These calculated values have been blurred a little, so none is exact

approximate HSE06 gives the nearest-neighbour pair of one N atom in place of a host O atom and the Y-on-Hf substitution in monoclinic HfO2 (remark: the host may rearrange around N_O–Y_Hf(+2); the host may rearrange around N_O–Y_Hf(+1)) a transition level for +2/+1 relative to the VBM of 1.63 eV.